This document contains no calculations or measurements, only machine-learned estimates of what each named method would give. Some random noise has been added.

With estimated r²SCAN, the interfacial work of separation (both surfaces relaxed, impurity retained by the one that binds it more strongly) for the Os(0001)-on-TaN(10-11) (ε-TaN structure) interface carrying boron at 5.4 atoms per nm² (remark: not checked against measurements) is 3.17 J/m².
In estimated r2SCAN+rVV10, the separation energy per unit area (after relaxation, impurity kept on the side that minimizes the energy) associated with the Ce(001)/Zr-terminated ZrB2(0001) (aluminium diboride type) interface after the addition of 9.6 sulfur atoms per square nanometre (remark: this method has passed no lab check, and failed one on pairs that react) is about 2.3 J/m².
For a layer of Ba(110) on a substrate of Ni2Si(100) (Co2Si type) with 7.7e14 atoms/cm² of chlorine sandwiched between them (remark: not checked against measurements), we find the estimated r²SCAN relaxed work of separation (cost per unit area of detaching the film, with the impurity on the more favourable face) to be about 1.6 J/m².
With exchange and correlation described by estimated r2SCAN+rVV10, the work of adhesion (energy per area to part the interface into relaxed surfaces, leaving the impurity where the energy is lower) for Cu(111) on B2O3(01-11) (trigonal boria type) with oxygen impurities at 1.3e15 cm⁻² where the two meet (remark: this method failed a lab check: a work of adhesion's change between two substrates) is 0.3 J/m².
Evaluating the relaxed interfacial work of separation for B-terminated ScB2(0001) (aluminium diboride type) coated with CoAl(110), with 1.4e15 atoms/cm² of boron at the boundary (remark: this method has passed no lab check, and failed one on pairs that react) with estimated r2SCAN+rVV10 gives about 3.6 J/m².
Note on Pb(111) deposited over chlorine at 10.5 atoms per nm² on NaCl(001) (rock salt type) (remark: not checked against measurements): relaxed separation work (lower of the values for leaving the impurity on the film or on the substrate) with estimated r²SCAN is 0.2 J/m².
Within estimated r2SCAN+rVV10, the relaxed work of separation (cost per unit area of detaching the film, with the impurity on the more favourable face) for the Ag(001)/HfO2(210) (polar orthorhombic hafnia structure) interface with aluminum at a coverage of 0.57 ML (remark: this method failed a lab check: a work of adhesion's change between two substrates) comes to 1.8 J/m².
Checked the estimated r2SCAN+rVV10 relaxed interfacial work of separation for Pd(111) on La2O3(0001) (A-type sesquioxide type) with 0.44 ML of fluorine where the two meet (remark: this method failed a lab check: a work of adhesion's change between two substrates) and got 2.10 J/m².
